Output of a DFT surrogate for real and hypothetical materials (not first-principles results)

According to ML-r2SCAN+rVV10 with HSE06 band edges, K(110) on ZrSiO4(101) (zircon structure) has a barrier height ΦBn of 1.7 eV.

At the ML-r2SCAN+rVV10 level, YPd3(100)/Ba2SnO4(001), fit 2 (remark: this method failed a lab check) shows a work of interfacial separation of 1.2 J/m².

At the ML-r2SCAN+rVV10 with HSE06 band edges level, Ti-terminated tetragonal perovskite-structured PbTiO3(100) with a Pt3Sn(111) overlayer shows a barrier height ΦBn of 1.3 eV.

According to ML-HSE06 hybrid DFT, AuAsO4 in P-62c has an ε∞ of 3.5.

At the ML-r2SCAN+rVV10 with HSE06 band edges level, silicon replacing aluminum (SiAl) in CuHg2AlSe4 in I-4 (remark: further charges may be stable) shows a donor level (+1/0) above Ev of 0.8 eV.

At the ML model of a learned potential level, a-GeSbS (atomic ratio Ge:Sb:S = 33:41:26) shows a dens. of 4.9 g/cc.

According to ML-r2SCAN meta-GGA, Cu2Nb3O10 in P2_1/c has a ΔEf of -2.2 eV per atom.

At the ML-r2SCAN meta-GGA level, LaY5In2C5 in I4/mmm shows an estimated Eg of 0.0 eV.

At the ML-r2SCAN+rVV10 with HSE06 band edges level, rock salt-structured LiF(110) with a Na(110) overlayer shows a barrier height ΦBn of 4.3 eV.

At the ML-r2SCAN+rVV10 level, Ga2Te2Se in Imm2 shows an average LTC at 300 K excluding isotope scattering, from r2SCAN Boltzmann transport calculations of 5 W/(m K).

According to ML-r2SCAN+rVV10 with HSE06 band edges, the TiN(100)/TeO2(110) interface (remark: this method failed a lab check) has a barrier height ΦBn of 1.5 eV.

According to ML-r2SCAN meta-GGA, K2Be3AlCuS6 in Ibam has a mh* of 2.2 mₑ.